Sr2Al2O5 [Ima2, no. 46], point defect N_{O}
functional: ML-r2SCAN with HSE06 band edges
remark: further charges may be stable
(+1/0) thermodynamic transition level above the valence band edge: 0.78 eV

yttrium sulfide [Pnma, no. 62], point defect v_{S}
functional: ML-HSE06
remark: further charges may be stable
(+1/0) thermodynamic transition level above the valence band edge: 1.43 eV

magnesium oxide [Fm-3m, no. 225], point defect Tm_{Mg}
functional: ML-HSE06
remark: further charges may be stable; 4f levels left out
(+1/0) thermodynamic transition level above the valence band edge: 6.58 eV

GaAl3O6 [P-1, no. 2], point defect Si_{Ga}
functional: ML-DD-RSH-CAM
remark: further charges may be stable
(+1/0) thermodynamic transition level above the valence band edge: 7.30 eV

IrSbS [Pbca], F on S's site
functional: ML-HSE06
remark: further charges may be stable
(+1/0) thermodynamic transition level above the valence band edge: 1.43 eV

AgIn5S8 [F-43m, no. 216], point defect Mg_{In}
functional: ML-DD-RSH-CAM
remark: further charges may be stable
(+1/0) thermodynamic transition level above the valence band edge: 0.24 eV

SrZn2O3 [Immm, no. 71], point defect Fe_{Zn}
functional: ML-r2SCAN with HSE06 band edges
remark: further charges may be stable
(+1/0) thermodynamic transition level above the valence band edge: 2.43 eV

TaVO5 [P2_1/c, no. 14], point defect Si_{V}
functional: ML-DD-RSH-CAM
remark: further charges may be stable
(+1/0) thermodynamic transition level above the valence band edge: 1.06 eV

Ra2ZnO3 [Pnma], Pr on Ra's site
functional: ML-HSE06
remark: further charges may be stable; 4f levels left out
(+1/0) thermodynamic transition level above the valence band edge: 3.68 eV

ZnH(OH) [P21], Fe on H's site
functional: ML-r2SCAN with HSE06 band edges
remark: further charges may be stable
(+1/0) thermodynamic transition level above the valence band edge: 2.24 eV

zinc blende calcium sulfide, point defect Cl_{S}
functional: ML-DD-RSH-CAM
remark: further charges may be stable
(+1/0) thermodynamic transition level above the valence band edge: 4.93 eV

Lu2O2Te [I4/mmm, no. 139], point defect v_{Te}
functional: ML-HSE06
remark: further charges may be stable
(+1/0) thermodynamic transition level above the valence band edge: 1.42 eV